ML-r2SCAN+rVV10 gives Fm-3m NaCl(100) on I-42d AgInSe2(101) (remark: this method failed a lab check) a work of separation W_sep of 0.18 J/m².

ML-r²SCAN gives Gd3Al9Ag2Ir (P4/mnc, tetragonal) an estimated band gap of 0.00 eV.

ML-r2SCAN, quasi-harmonic to first order predicts that Hf4CuGa3 (Pmm2) has a r²SCAN orientation-averaged coefficient of linear thermal expansion at 300 K of 9.1 ppm/°C.

ML-r²SCAN gives glassy Y0.52Si0.3La0.14Ti0.04O1.299N0.247 (remark: a learned potential made the glass) a ΔE_form of -3.19 eV atom⁻¹.

ML-r²SCAN predicts that MgCdBe2Te4 (I-42m, tetragonal) has a mh* of 0.57 mₑ.

ML-r2SCAN+rVV10 predicts that Rb3LaCe2S6 (C2/m, monoclinic) has a formation energy of -2.16 eV atom⁻¹.

ML-r²SCAN gives V_In^× in Mg4RhIrIn2 (P-6m2, hexagonal) (under indium-rich conditions) a defect formation energy of 1.64 eV.

ML-r²SCAN gives W3Lu/amorphous HfO2, with 2 interfacial O atoms per nm² (remark: a learned potential made the glass; this method failed a lab check) an effective workfunction Φ_eff of 3.60 eV.